# Learned estimates of DFT results (not first-principles results)

ML-HSE06 run on Li6GeSeS3 in I4mm finished: predicted band gap = 2.1 eV
ML-HSE06 run on Sc₂TmLaO₆ in Pmc2₁ (remark: 4f levels left out) finished: predicted band gap = 6.2 eV
ML-G0W0 with spin-orbit coupling run on Zn₄SiTeS in I2₁2₁2₁ finished: predicted band gap = 1.4 eV
ML-HSE06 run on SnPdSe₄ in F-43m finished: predicted band gap = 0.3 eV
ML-HSE06 run on SnAuSb in P-6m2 finished: predicted band gap = 0.0 eV
ML-G0W0 with spin-orbit coupling run on Mg19Zn2Cd3N16 in C2 finished: predicted band gap = 2.1 eV
ML-HSE06 run on BiErO₃ in Pnma (remark: 4f levels left out) finished: predicted band gap = 4.0 eV
ML-HSE06 run on HfScCs₂O₃N in P2₁/m finished: predicted band gap = 3.7 eV
ML-HSE06 run on NpRhKS₃ in Cmcm finished: predicted band gap = 0.0 eV
ML-HSE06 run on Dy₅MoB₆O₁₈ in P-1 (remark: 4f levels left out) finished: predicted band gap = 4.0 eV
ML-evGW0 run on norbergite (Mg₃SiO₄F₂) finished: predicted band gap = 9.4 eV
ML-G0W0 with spin-orbit coupling run on AgYTeS in R-3m finished: predicted band gap = 2.3 eV
ML-DD-RSH-CAM with spin-orbit coupling run on Zr₃Li₄O₈ in P4₁32 finished: predicted band gap = 7.5 eV
ML-HSE06 run on Dy₃Te₃H₇C₁₀N₄ in P2₁/c (remark: 4f levels left out) finished: predicted band gap = 2.2 eV
ML-HSE06 run on AuMgBiTe₃ in P2₁/m finished: predicted band gap = 0.1 eV
ML-evGW0 run on Ge5Si3 in P-43m finished: predicted band gap = 1.1 eV